Lu₃Si₅/GaP(100) by ML-r²SCAN -> interface energy 0.04 J/m²
CuGa₂/AlGaSb₂(001) by ML-r²SCAN -> interface energy 0.65 J/m²
C₄₉-TiSi₂/O-terminated diamond(100) by ML-r²SCAN -> interface energy -4.12 J/m²
LaS/InAlAs₂(110) by ML-r²SCAN -> interface energy 0.46 J/m²
Cd on InAlAs2(001) by ML-r²SCAN -> interface energy 0.50 J/m²
WRh₃/ZnTe(110) by ML-r²SCAN -> interface energy 1.13 J/m²
ScRe₂/CdSe(0001̄) by ML-r²SCAN -> interface energy -0.15 J/m²
ScPt₃/In₂AsP(001) by ML-r²SCAN -> interface energy 0.54 J/m²
MoSi₂/AlGaAs₂(001) by ML-r²SCAN -> interface energy 2.03 J/m²
MoRh₃/Ge(100) by ML-r²SCAN -> interface energy 0.21 J/m²
HfNi₂Si₂/Si(111) by ML-r²SCAN -> interface energy 1.06 J/m²
C₄₉-TiSi₂/F-terminated diamond(100) by ML-r²SCAN -> interface energy -2.59 J/m²
YTe/Cd₂SeTe(001) by ML-r²SCAN -> interface energy -0.80 J/m²
Fe/Ga₂AsSb(110) by ML-r²SCAN -> interface energy 3.36 J/m²
W₅Si₃/Si(110), with La segregation by ML-r²SCAN -> interface energy 0.93 J/m²
Ti2Ga3 on ZnO(000-1) by ML-r²SCAN -> interface energy -1.65 J/m²
TiIr on GaP(001) by ML-r²SCAN -> interface energy 0.65 J/m²
RuB2 on InGaP2(110) by ML-r²SCAN -> interface energy 1.27 J/m²
Hf₅Si₃/GaSb(100) by ML-r²SCAN -> interface energy 0.70 J/m²
NbSi₂/ZnO(0001̄) by ML-r²SCAN -> interface energy -0.05 J/m²
ScAg₄/AlN(0001) by ML-r²SCAN -> interface energy 1.51 J/m²
NbRh₃/Ga₂AsP(001) by ML-r²SCAN -> interface energy 0.42 J/m²
ZrGe₂/Ge(100) by ML-r²SCAN -> interface energy 0.97 J/m²
CuZn on Ga2AsSb(001) by ML-r²SCAN -> interface energy 0.89 J/m²
ZrSi2 on InGaAs2(001) by ML-r²SCAN -> interface energy -0.10 J/m²
Ti₅Te₄/c-BN(110) by ML-r²SCAN -> interface energy 2.94 J/m²
ScCu/diamond(111) by ML-r²SCAN -> interface energy 2.04 J/m²
V/InAs(110) by ML-r²SCAN -> interface energy 0.15 J/m²
TiIr/GaSb(100) by ML-r²SCAN -> interface energy 0.80 J/m²
ZrTe₃/InGaAs₂(001) by ML-r²SCAN -> interface energy 0.41 J/m²
RuGa/Si(111), with In segregation by ML-r²SCAN -> interface energy 0.16 J/m²
Ca₅Au₂/InAs(110) by ML-r²SCAN -> interface energy -1.46 J/m²